formula & symmetry & functional & plasma energy [eV] \\
\hline
TaRh4Zn3 & P1, No. 1 & ML-DFT-r2SCAN & 3.16 \\
Ba2MgAg4Ga3 & P-4m2, No. 115 & ML-DFT-r2SCAN & 4.05 \\